Machine-learning estimates, not calculations

ML-predicted HSE06 predicts that a single Be atom replacing Y with the K_Y substitutional defect as its nearest neighbour in bixbyite Y2O3 has a reaction energy gain for Be_Y(0) + K_Y(-2) → Be_Y–K_Y(-2) of 0.94 eV.

estimated HSE06 predicts that the Ag_C-Cl_i pair in diamond has a complex binding energy with E_F at the conduction band's bottom of 1.92 eV.